Surrogate-model predictions

Within ML-predicted r²SCAN+rVV10, I4/mmm WSi2(110) on Fd-3m YRh2(100) is found to have an interface separation energy of 3.7 J m⁻².